Properties predicted by machine learning for real and hypothetical materials.

orthorhombic Sc$_2$HfO$_4$Se in Pbcm, #57 by ML-r2SCAN, quasi-harmonic to first order => average linear CTE at 300 K (r2SCAN) 8.4 ×10⁻⁶ K⁻¹
rhombohedral CdAlAsSe in R3m, #160, Al vacancy (V$_{\mathrm{Al}}$) diffusion, ion charge: 2, path: the easiest by ML-r2SCAN+rVV10 on a learned potential's paths => activation energy for migration 1.58 eV
triclinic ordered K$_{0.875}$Li$_{0.125}$BaZnInO$_4$ in P-1, #2 by ML-r2SCAN+rVV10 => CBM effective mass 0.39 m₀
SiSn8Au11 in P42/mnm by ML-r2SCAN meta-GGA => intrinsic resistivity at 300 K 35.0 μΩ cm